These calculated values have been blurred a little, so none is exact

Formula  Symmetry  Case  Theory  Remark  Result
argutite (GeO$_{2}$)  -  defect pair of N at the O position and As at the Ge position  approximate DFT-HSE06  As_Ge–N_O(+4) has rearranged away from the named sites; As_Ge–N_O(+4) may not be converged  E$_{bind}$ ((As$_{Ge}$–N$_{O}$)$^{+4}$ from As$_{Ge}^{+1}$ + N$_{O}^{+3}$, positive means attraction) -0.49 eV
α-quartz SiO$_{2}$  -  defect pair of Zr at the Si position and Al at the Si position  approximate DFT-HSE06  the host may rearrange around Al_Si–Zr_Si(+1)  E$_{bind}$ ((Al$_{Si}$–Zr$_{Si}$)$^{+1}$ from Al$_{Si}^{+1}$ + Zr$_{Si}^{0}$, positive means attraction) 0.05 eV
C  Fd-3m  S on C's site next to Sn on C's site  approximate DFT-HSE06  S_C–Sn_C(0) has rearranged away from the named sites; the host may rearrange around S_C–Sn_C(0); S_C–Sn_C(0) may not be converged  E$_{bind}$ (neutral pair from neutral constituents, positive means attraction) -0.04 eV
alpha-Al$_{2}$O$_{3}$  No. 167  defect pair of the O self-interstitial and Hf at the Al position  approximate DFT-HSE06  -  E$_{bind}$ ((Hf$_{Al}$–O$_{i}$)$^{+2}$ from Hf$_{Al}^{+1}$ + O$_{i}^{+1}$, positive means attraction) -0.02 eV
4H-SiC  -  defect pair of a vacancy on the C sublattice and a vacancy on the C sublattice  approximate DFT-HSE06  -  E$_{bind}$ ((V$_{C}$–V$_{C}$)$^{+2}$ from V$_{C}^{+1}$ + V$_{C}^{+1}$, positive means attraction) 0.84 eV
monoclinic HfO2  P21/c  Ca on Hf's site next to interstitial Cu  approximate DFT-HSE06  -  E$_{bind}$ ((Ca$_{Hf}$–Cu$_{i}$)$^{0}$ from Ca$_{Hf}^{-2}$ + Cu$_{i}^{+2}$, positive means attraction) 1.04 eV
diamond cubic Si  -  defect pair of a N substitutional and a B substitutional  approximate DFT-HSE06  -  E$_{bind}$ ((B$_{Si}$–N$_{Si}$)$^{-1}$ from B$_{Si}^{-1}$ + N$_{Si}^{0}$, positive means attraction) -0.11 eV
beta-Ga$_{2}$O$_{3}$  -  defect pair of the O self-interstitial and Al at the Ga position  approximate DFT-HSE06  -  E$_{bind}$ ((Al$_{Ga}$–O$_{i}$)$^{-2}$ from Al$_{Ga}^{0}$ + O$_{i}^{-2}$, positive means attraction) -0.05 eV
2H-MoS$_{2}$  No. 194  defect pair of a vacancy on the Mo sublattice and F at the S position  approximate DFT-HSE06  v_Mo(-3) may not be converged  E$_{bind}$ (Fermi energy at the conduction band edge, positive means attraction) 2.12 eV
beta-Si$_{3}$N$_{4}$  No. 176  defect pair of P at the Si position and C at the Si position  approximate DFT-HSE06  -  E$_{bind}$ (neutral pair from neutral constituents, positive means attraction) 2.57 eV
wurtzite GaN  No. 186  defect pair of a vacancy on the N sublattice and Cd at the Ga position  approximate DFT-HSE06  -  E$_{bind}$ (Fermi energy at mid-gap, positive means attraction) 1.64 eV
A-La$_{2}$O$_{3}$  -  defect pair of Y at the La position and Hf at the La position  approximate DFT-HSE06  a level of Hf_La(0) may be missing  E$_{bind}$ (neutral pair from neutral constituents, positive means attraction) 0.11 eV
monoclinic ZrO$_{2}$  -  defect pair of an interstitial H atom and Sc at the Zr position  approximate DFT-HSE06  -  E$_{bind}$ ((Sc$_{Zr}$–H$_{i}$)$^{-2}$ from Sc$_{Zr}^{-1}$ + H$_{i}^{-1}$, positive means attraction) -0.48 eV
cubic GaAs  -  defect pair of a vacancy on the Ga sublattice and C at the As position  approximate DFT-HSE06  C_As–v_Ga can rearrange into a lower defect; v_Ga can rearrange into a lower defect  E$_{bind}$ ((C$_{As}$–V$_{Ga}$)$^{-1}$ from C$_{As}^{-1}$ + V$_{Ga}^{0}$, positive means attraction) 0.46 eV
tetragonal SrTiO$_{3}$  No. 140  defect pair of Mg at the Ti position and La at the Sr position  approximate DFT-HSE06  sensitive to the host's soft mode; the perfect host can distort, which the reference lacks; the host may rearrange around La_Sr–Mg_Ti(+1); the host may rearrange around Mg_Ti(0)  E$_{bind}$ ((La$_{Sr}$–Mg$_{Ti}$)$^{+1}$ from La$_{Sr}^{+1}$ + Mg$_{Ti}^{0}$, positive means attraction) 0.14 eV
zincblende ZnS  No. 216  defect pair of an interstitial H atom and a vacancy on the S sublattice  approximate DFT-HSE06  -  E$_{bind}$ ((V$_{S}$–H$_{i}$)$^{+1}$ from V$_{S}^{0}$ + H$_{i}^{+1}$, positive means attraction) 1.96 eV